## In (110) (I4/mmm)/RbPrSe$_2$ (10-14) (R-3m)
ML-r2SCAN+rVV10 results
remark: this method failed a lab check
interfacial work of separation: 0.5 J/m²

## CeO$_2$ (111) (Fm-3m)/Bi$_2$S$_3$ (100) (Pnma)
ML-r2SCAN+rVV10 results
remark: this method failed a lab check
interfacial work of separation: 0.4 J/m²

## F-43m SiC(110) on P63/mmc Ti(10-10), fit 4
ML-r2SCAN+rVV10 results
remark: this method failed a lab check
interfacial work of separation: 4.8 J/m²

## Amm2 KNbO3(010) on Ia-3 AgSbF6(100)
ML-r2SCAN+rVV10 results
remark: this method failed a lab check
interfacial work of separation: 0.7 J/m²

## TbTe (100) (Fm-3m)/Y$_3$TaO$_7$ (010) (C222$_1$)
ML-r2SCAN+rVV10 results
remark: this method failed a lab check
interfacial work of separation: 0.9 J/m²

## Hf$_3$AlN (001) (Cmcm)/Pd$_2$Si (10-10) (P-62m)
ML-r2SCAN+rVV10 results
remark: this method failed a lab check
interfacial work of separation: 3.7 J/m²

## P-3m1 Pr2O3(0001) on I4/mmm KrF2(112)
ML-r2SCAN+rVV10 results
remark: this method failed a lab check
interfacial work of separation: 1.2 J/m²

## Fm-3m Al(111) on Pm-3m RuAl(100)
ML-r2SCAN+rVV10 results
remark: this method failed a lab check
interfacial work of separation: 5.9 J/m²

## Li$_2$CeN$_2$ (0001) (P-3m1)/GaP (110) (F-43m)
ML-r2SCAN+rVV10 results
remark: this method failed a lab check
interfacial work of separation: 0.7 J/m²

## BaS (100) (Fm-3m)/Bi$_2$GeO$_5$ (100) (Cmc2$_1$)
ML-r2SCAN+rVV10 results
remark: this method failed a lab check
interfacial work of separation: 0.9 J/m²

## Cs$_2$PbCl$_6$ (100) (Fm-3m)/ZnO (10-10) (P6$_3$mc)
ML-r2SCAN+rVV10 results
remark: this method failed a lab check
interfacial work of separation: 0.4 J/m²

## SiC (111)B (F-43m)/KSmS$_2$ (10-14) (R-3m)
ML-r2SCAN+rVV10 results
remark: this method failed a lab check
interfacial work of separation: 1.5 J/m²